Neural-network predictions

monoclinic CaHoV2O6 (Pc) by ML-r2SCAN+U => electron effective mass 3.7 mₑ
Y3Ir gate electrode on ZrO2, with 4.5 O/nm² at the interface by ML-r2SCAN (remark: a learned potential made the glass) => unrelaxed W_sep 4.20 J m-2
junction between AlxGa1−xSb (x = 0.3125) and In0.8125Ga0.1875As0.8125Sb0.1875, coherently strained to (001)-oriented GaSb by ML-HSE06+SOC (remark: this method failed a lab check) => valence band offset of the first layer with respect to the second layer 0.27 eV
monoclinic SrBeGeSiN4 (Pc), (100) surface by ML-r2SCAN => surface energy σ 1.49 J m-2
interface between LaPd3 and Si(110), with segregated Ba by ML-r2SCAN with HSE06 band edges (remark: this method failed a lab check) => Schottky barrier height for electrons 0.62 eV
Ru3Ti gate electrode on Al2O3 by ML-r2SCAN (remark: a learned potential made the glass; this method failed a lab check) => effective work function of the metal on the dielectric 4.33 eV
MAX-phase Ti2GaN(10-10)/cubic TaN(100) by ML-r2SCAN+rVV10 (remark: this method failed a lab check) => separation work 1.70 J m-2
TaC(100)–HfS2 monolayer interface by ML-r2SCAN+rVV10 with HSE06 band edges (remark: this method failed a lab check) => Schottky barrier height for electrons 0.25 eV
a-ZrKCrAl (atomic ratio Zr:K:Cr:Al = 60:23:12:5) by ML-r2SCAN (remark: a learned potential made the glass; the modulus is about 15% above a fully relaxed glass's) => elastic modulus 33.0 GPa
tetragonal Rh5Zn4Ge (P4/mmm) by ML-r2SCAN => shear modulus G 86 GPa
monoclinic K2PaI2Br4 (C2/c) by ML-r2SCAN+rVV10 => formation energy -1.73 eV per atom
B3 BeTe, indium interstitial (In_i), Δμ at the growth limit of lowest defect ΔHf by ML-r2SCAN with HSE06 band edges (remark: further charges may be stable) => energy of defect formation with the Fermi level at the gap centre 4.50 eV
interface between Er5Si3 and BAs(001) by ML-r2SCAN with HSE06 band edges (remark: this method failed a lab check; 4f levels left out) => Schottky barrier height for electrons 1.02 eV
orthorhombic AgOsS (Pnma), vacancy-mediated silver self-diffusion, ion charge: 1, path: the easiest by ML-HSE06 on a learned potential's paths => migration energy 0.41 eV
MgCdZnO3 (P21/m), neutral O vacancy, O-rich by ML-r2SCAN => energy of formation 3.57 eV
Ca3BiN (Pm-3m), Sc on Bi's site by ML-HSE06 (remark: further charges may be stable) => (0/+) donor level above the valence band 0.43 eV
tetragonal KAgMnI4 (I-4) by ML-HSE06 => estimated band-gap energy 3.75 eV
half-Heusler LiZnN(110) on an orthorhombic BaMgF4(010) substrate by ML-r2SCAN+rVV10 with HSE06 band edges => valence band offset of the film with respect to the substrate 6.19 eV
tetragonal NaLa4S5 (I4/m) by ML-r2SCAN+rVV10, from the Fermi surface => average plasma frequency ωp 3.71 eV
tetragonal KLi2AsS4 (I-42m), 300 K by ML-r2SCAN => lattice thermal conductivity κ_pure of isotopically pure material 1.91 W/(m K)
non-crystalline GeTeSe (atomic ratio Ge:Te:Se = 18:74:8) by ML-r2SCAN+rVV10 (remark: a learned potential made the glass) => gravimetric density 5.36 g cm⁻³
junction between β-Ga2O3 and β-(InxGa1−x)2O3 (x = 0.25), coherently strained to (010)-oriented β-Al2O3 by an ML model of a dielectric-dependent hybrid+SOC (remark: this method failed a lab check) => valence band offset of the first layer with respect to the second layer -0.12 eV
tetragonal SrYMgIn (P4mm), (001) surface by ML-RPBE => H adsorption energy (RPBE) -0.41 eV
monoclinic Bi7Cu4S12 (C2/m) by ML-HSE06 => estimated band-gap energy 0.00 eV
Ba3GaSb3 (Cmce), Ga and Ba on each other's sites, charge: 0 by ML-r2SCAN+rVV10 => swap energy ΔE_swap for two nearby atoms 3.25 eV
orthorhombic RbHSeO4 (P2_12_12_1) by ML-r2SCAN => isotope-pure κph at T = 300 K, averaged over directions (BTE, r2SCAN) 0.72 W/(m K)
orthorhombic TiSi2 (Cmcm), Si and Ti on each other's sites, charge: 0 by ML-r2SCAN => swap energy ΔE_swap for two nearby atoms 3.78 eV
GaAs0.9375P0.0625/In0.25Al0.0625Ga0.6875As on Ge(110) by ML-HSE06+SOC (remark: this method failed a lab check) => valence band offset of the first layer with respect to the second layer -0.13 eV
Rh(001) on B-terminated NbB2(0001) by ML-r2SCAN+rVV10 (remark: this method failed a lab check) => ideal work of separation (W_sep) 5.22 J m-2
Os(0001)–ZrSe2 monolayer interface by ML-r2SCAN+rVV10 with HSE06 band edges (remark: this method failed a lab check) => Schottky barrier height for electrons 0.39 eV
amorphous Si86Al7Ta7 oxynitride with 22% N by an ML model of a learned potential => specific mass 2.89 g cm⁻³
trigonal Hf2(CN2)N2 (P-3m1), chromium-for-hafnium substitution (CrHf) by ML-r2SCAN with HSE06 band edges (remark: further charges may be stable) => (0/+) donor level above the valence band 0.87 eV